Surrogate-model predictions

ML-estimated r2SCAN+rVV10 run on rhombohedral InF3(11-20) covered by cubic Ag(111) (remark: this method failed a lab check: work of separation) finished: work of separation per unit area = 0.6 J/m^2